Estimated by a model fitted to DFT

ML-predicted HSE06 predicts that substitutional Sn on the Si sublattice paired with an extra, interstitial Fe atom in low quartz (SiO2) has an energy gain upon Sn_Si(-1) + Fe_i(-1) → Sn_Si–Fe_i(-2) of 0.97 eV.
estimated HSE06 predicts that the Nb-on-C substitution immediately neighbouring the B_Si substitutional defect in 3C-SiC has a E_B (neutral) of 3.7 eV.
ML-HSE06 gives a nearest-neighbor pair of a nitrogen atom at an interstitial site and a V_Zr vacancy in monoclinic ZrO2 (P21/c) a complex binding energy for total charge +3 of 3.14 eV.
estimated HSE06 gives the Sb_Si-Co_i complex in c-Si an energy gain upon Sb_Si(+1) + Co_i(+1) → Sb_Si–Co_i(+2) of -0.46 eV.
ML-HSE06 predicts that B substituting for C immediately neighbouring Si at a site normally held by C in diamond has a complex binding energy with E_F at the conduction band's bottom of -1.37 eV.
ML-estimated HSE06 gives the nearest-neighbour pair of Sn occupying one Si site and a vacancy left by a missing Ge atom in zinc-blende SiGe (F-43m) (an ordered alloy) a binding energy (positive if they attract) (Sn_Si(0) + v_Ge(0) → Sn_Si–v_Ge(0)) of 1.17 eV.
ML-predicted HSE06 gives nitrogen in place of one oxygen atom next to titanium in place of one hafnium atom in hafnon (HfSiO4) a complex binding energy with E_F at the valence band's top of 0.5 eV.
ML-predicted HSE06 gives As at a site normally held by Al next to one Na atom in an interstitial position in α-Al2O3 a binding energy associated with As_Al(-2) + Na_i(0) → As_Al–Na_i(-2) of 2.02 eV.